Learned estimates of DFT results:

When ScRh3 on O-terminated diamond(110) is calculated with ML-r2SCAN meta-GGA, the interface energy is -1.02 J/m².
When the interface between Nb2AlC and BeTe(001) is calculated with ML-r2SCAN meta-GGA, the interface energy is 0.72 J/m².